Machine-learning estimates, not calculations

monoclinic HfO2 (space group P21/c), lithium at a hafnium site next to a Si_Hf substitution | ML-predicted HSE06 | energy lowering upon pairing, Li_Hf(-3) + Si_Hf(-1) → Li_Hf–Si_Hf(-4): 0.31 eV